# Output of a DFT surrogate for real and hypothetical materials (not first-principles results)

compound	space group	system	method	median speed (heat carriers) [km/s]
K4HfSe4	P42/nmc	at 300 K	ML-r2SCAN+rVV10	1.4
orthorhombic barium cadmium chloride (BaCdCl4)	Pnna	temp. 300 K	ML-r2SCAN+rVV10	1.4
DyFeSe3	Pnma	at 300 K	ML-r2SCAN+U	1.8
cubic SiSn2O4	Fd-3m	temp. 300 K	ML-r2SCAN+U	2.4
tetragonal strontium zirconium nitride (SrZrN2)	P4/nmm	temp. 300 K	ML-r2SCAN meta-GGA	2.9
rhombohedral thallium dysprosium sulfide (TlDyS2)	R-3m	temp. 300 K	ML-r2SCAN+rVV10	1.8
monoclinic neodymium nitride (NdN5)	P2_1/m	temp. 300 K	ML-r2SCAN meta-GGA	2.7
Pr2PbS5	Pbam	at 300 K	ML-r2SCAN meta-GGA	2.1